Estimated by a model fitted to DFT

Crystal  Space group  Case  Method  Remark  Result
α-aluminum oxide  -  As–K defect pair (As$_\text{O}$–K$_\text{i}$)  ML-predicted HSE06  -  binding energy (n-type limit, E$_F$ = E$_c$, positive means attraction) 0.63 eV
β-gallium(III) oxide  C2/m, monoclinic  La–Zn defect pair (La$_\text{Ga}$–Zn$_\text{Ga}$)  estimated HSE06  shallow levels aren't counted  E(0/1−) - E$_{VBM}$ 1.19 eV
hexagonal lanthana  P$\bar{3}$m1, trigonal  Br–N defect pair (Br$_\text{O}$–N$_\text{i}$)  surrogate HSE06  -  binding energy ((Br$_\text{O}$-N$_\text{i}$)$^{3+}$ from Br$_\text{O}^{1+}$ + N$_\text{i}^{2+}$, positive means attraction) -0.08 eV
molybdenite (molybdenum disulphide)  P6$_3$/mmc, hexagonal  Al–O defect pair (Al$_\text{Mo}$–O$_\text{i}$)  estimated HSE06  -  binding energy (neutral pair from neutral constituents, positive means attraction) 0.49 eV
diamond cubic Si  Fd-3m  Pt on Si's site next to interstitial Mn  ML-HSE06  -  binding energy ((Pt$_\text{Si}$-Mn$_\text{i}$)$^{0}$ from Pt$_\text{Si}^{1-}$ + Mn$_\text{i}^{1+}$, positive means attraction) 1.45 eV
fluorite calcium fluoride  -  C–Mo defect pair (C$_\text{Ca}$–Mo$_\text{Ca}$)  estimated HSE06  -  binding energy ((C$_\text{Ca}$-Mo$_\text{Ca}$)$^{4-}$ from C$_\text{Ca}^{3-}$ + Mo$_\text{Ca}^{1-}$, positive means attraction) 2.2 eV
rock-salt magnesium oxide  -  Ca–Cr defect pair (Ca$_\text{Mg}$–Cr$_\text{i}$)  surrogate HSE06  -  binding energy (neutral pair from neutral constituents, positive means attraction) 0.23 eV
zinc-blende silicon carbide  -  Co–O defect pair (Co$_\text{C}$–O$_\text{C}$)  ML-HSE06  -  binding energy ((Co$_\text{C}$-O$_\text{C}$)$^{0}$ from Co$_\text{C}^{1-}$ + O$_\text{C}^{1+}$, positive means attraction) 1.34 eV
m-zirconium dioxide  -  N–Mn defect pair (N$_\text{O}$–Mn$_\text{i}$)  estimated HSE06  shallow levels aren't counted  E(3+/2+) - E$_{VBM}$ 1.48 eV
wurtzite gallium nitride  -  F–Nb defect pair (F$_\text{N}$–Nb$_\text{Ga}$)  surrogate HSE06  shallow levels aren't counted  E(2+/1+) - E$_{VBM}$ 2.35 eV
α-quartz germania  -  vacancy–Fe defect pair (Vac$_\text{Ge}$–Fe$_\text{i}$)  ML-predicted HSE06  -  binding energy ((Vac$_\text{Ge}$-Fe$_\text{i}$)$^{2-}$ from Vac$_\text{Ge}^{2-}$ + Fe$_\text{i}^{0}$, positive means attraction) 4.19 eV
ordered Hf$_{0.5}$Zr$_{0.5}$O$_2$  Pc, monoclinic  Mg–N defect pair (Mg$_\text{Zr}$–N$_\text{i}$), ordered arrangement of the alloy atoms  ML-HSE06  -  binding energy (neutral pair from neutral constituents, positive means attraction) 3.95 eV
carbon (C)  Fd$\bar{3}$m, cubic  Bi–Sb defect pair (Bi$_\text{C}$–Sb$_\text{C}$)  ML-HSE06  -  binding energy (neutral pair from neutral constituents, positive means attraction) 1.92 eV
monoclinic hafnia  -  Ca–N defect pair (Ca$_\text{Hf}$–N$_\text{i}$)  ML-HSE06  -  binding energy (Fermi level at the host's own trapped hole's level, positive means attraction) 1.04 eV
BAs  F-43m  Ni migration by the interstitial mechanism, zinc-blende, charge +1  ML-r2SCAN  -  migration barrier 1.04 eV
zinc-blende gallium antimonide  F$\bar{4}$3m, cubic  Cl–Be defect pair (Cl$_\text{Sb}$–Be$_\text{i}$)  ML-predicted HSE06  shallow levels aren't counted  E(2+/0) - E$_{VBM}$ 0.39 eV
diamond-cubic germanium  -  S–O defect pair (S$_\text{Ge}$–O$_\text{i}$)  ML-predicted HSE06  -  binding energy (neutral pair from neutral constituents, positive means attraction) 0.62 eV
wurtzite AlN  P63mc  Mn on Al's site next to a vacancy of N  surrogate HSE06  -  binding energy (p-type limit, E$_F$ = E$_v$, positive means attraction) -1.17 eV
zinc-blende Si$_{0.5}$Ge$_{0.5}$  F$\bar{4}$3m, cubic  vacancy–N defect pair (Vac$_\text{Ge}$–N$_\text{i}$), ordered arrangement of the alloy atoms  ML-HSE06  shallow levels aren't counted  E$_{CBM}$ - E(1−/2−) 0.08 eV
rhombohedral LAO  -  Ca–Li defect pair (Ca$_\text{La}$–Li$_\text{La}$)  surrogate HSE06  shallow levels aren't counted  E(1+/0) - E$_{VBM}$ 0.39 eV
bulk 2H-tungsten diselenide  P6$_3$/mmc, hexagonal  Cu$_\text{i}$ diffusion, q=+1  surrogate r2SCAN  -  migration barrier 0.54 eV
2H-tungsten disulfide  P6$_3$/mmc, hexagonal  Ti–Ni defect pair (Ti$_\text{W}$–Ni$_\text{i}$)  estimated HSE06  shallow levels aren't counted  E(0/1−) - E$_{VBM}$ 0.34 eV
boron nitride (BN)  F$\bar{4}$3m, cubic  Mg–F defect pair (Mg$_\text{B}$–F$_\text{i}$)  ML-HSE06  shallow levels aren't counted  E$_{CBM}$ - E(0/1−) 3.63 eV
bixbyite indium(III) oxide  Ia$\bar{3}$, cubic  Ge–S defect pair (Ge$_\text{In}$–S$_\text{O}$)  ML-predicted HSE06  -  binding energy ((Ge$_\text{In}$-S$_\text{O}$)$^{1+}$ from Ge$_\text{In}^{1+}$ + S$_\text{O}^{0}$, positive means attraction) 0.36 eV
HfSiO4  I41/amd  Ba on Si's site next to Te on O's site  surrogate HSE06  -  binding energy (n-type limit, E$_F$ = E$_c$, positive means attraction) -0.15 eV
rutile tin dioxide  -  Mg–Mg defect pair (Mg$_\text{Sn}$–Mg$_\text{Sn}$)  ML-HSE06  shallow levels aren't counted  E(1+/0) - E$_{VBM}$ 0.09 eV
zinc-blende gallium arsenide  F$\bar{4}$3m, cubic  Mg–Nb defect pair (Mg$_\text{Ga}$–Nb$_\text{Ga}$)  estimated HSE06  -  binding energy (neutral pair from neutral constituents, positive means attraction) 1.06 eV
zinc-blende ZnTe  -  Ca–vacancy defect pair (Ca$_\text{Zn}$–Vac$_\text{Te}$)  surrogate HSE06  shallow levels aren't counted  E(2+/0) - E$_{VBM}$ 0.98 eV
cubic indium phosphide  F$\bar{4}$3m, cubic  As–Si defect pair (As$_\text{In}$–Si$_\text{In}$)  ML-predicted HSE06  shallow levels aren't counted  E(2+/1+) - E$_{VBM}$ 0.54 eV
wurtzite beryllium oxide  -  vacancy–Cu defect pair (Vac$_\text{Be}$–Cu$_\text{i}$)  ML-predicted HSE06  -  binding energy ((Vac$_\text{Be}$-Cu$_\text{i}$)$^{2+}$ from Vac$_\text{Be}^{0}$ + Cu$_\text{i}^{2+}$, positive means attraction) 2.6 eV
zinc-blende ZnS  F$\bar{4}$3m, cubic  Sb$_\text{i}$ diffusion, q=0  ML-HSE06  -  migration barrier 0.7 eV
beta-silicon nitride  -  Ca–Ga defect pair (Ca$_\text{Si}$–Ga$_\text{Si}$)  estimated HSE06  -  binding energy ((Ca$_\text{Si}$-Ga$_\text{Si}$)$^{1+}$ from Ca$_\text{Si}^{1+}$ + Ga$_\text{Si}^{0}$, positive means attraction) 0.71 eV